ML-DFT (r2SCAN) gives tetragonal SrNi₂Ga₂ (I4/mmm) a reflectivity at 450 nm of 49.2 %.

ML-DFT (r2SCAN) predicts that tetragonal CuLa₂Zn₂ (P4/mbm) has a reflectivity at 450 nm of 58.8 %.

ML-DFT (r2SCAN) predicts that rhombohedral IrPd₂Cu (R3̄m) has a reflectivity at 450 nm of 67.2 %.

ML-DFT (r2SCAN) predicts that tetragonal Zn₂Au₄InSi₃ (P4̄m2) has a reflectivity at 450 nm of 59.1 %.

ML-DFT (r2SCAN) predicts that tetragonal BaTa₄B₄ (P4₂/n) has a reflectivity at 450 nm of 46.5 %.

ML-r²SCAN+rVV10 predicts that monoclinic TlPb₂GeTe₄ (P2/m) has a reflectivity at 450 nm of 65.0 %.

ML-DFT (r2SCAN) predicts that monoclinic ScCuZn₁₁ (C2/m) has a reflectivity at 450 nm of 62.7 %.

ML-DFT (r2SCAN) predicts that rhombohedral SrMg₂Zn₂In₂ (R3̄m) has a reflectivity at 450 nm of 62.7 %.

ML-DFT (r2SCAN) gives Au4Al (Cmmm) a reflectivity at 450 nm of 63.9 %.

ML-DFT (r2SCAN) predicts that orthorhombic La₃Cu₂Cd₃ (Cmcm) has a reflectivity at 450 nm of 53.6 %.

ML-DFT (r2SCAN) predicts that tetragonal Mg₃Sn₂Ga (P4/mmm) has a reflectivity at 450 nm of 79.1 %.

ML-DFT (r2SCAN) gives monoclinic Ca₂Ir₂Al (C2/c) a reflectivity at 450 nm of 45.3 %.

ML-DFT (r2SCAN) predicts that rhombohedral BaPdPt₂ (R3̄m) has a reflectivity at 450 nm of 51.3 %.

ML-DFT (r2SCAN) gives La5Zn2Si2Ge4Pb3 (Cmcm) a reflectivity at 450 nm of 49.8 %.

ML-DFT (r2SCAN) predicts that tetragonal Hf₃Ni₂ (I4/mmm) has a reflectivity at 450 nm of 46.2 %.

ML-DFT (r2SCAN) gives orthorhombic Ti₂Ni₅Au (Pbam) a reflectivity at 450 nm of 65.5 %.